Estimated by a model fitted to DFT

At the estimated r²SCAN+rVV10 level, I4/mmm XeF2 (101) deposited on F-43m GaAs (100) shows a work of separation of 1.11 J/m².
According to estimated r²SCAN+rVV10, Fd-3m YNi2 (111) deposited on P4/nmm TaMoN (001) has a work of separation of 2.3 J/m².
At the estimated r²SCAN+rVV10 level, R-3m Sb (0001) deposited on Fm-3m HgPo (110) shows a work of separation of 0.51 J/m².
According to estimated r²SCAN+rVV10, P6_3/mmc Ti3SiC2 (0001) deposited on Fm-3m CoSi2 (110) has a work of separation of 4.82 J/m².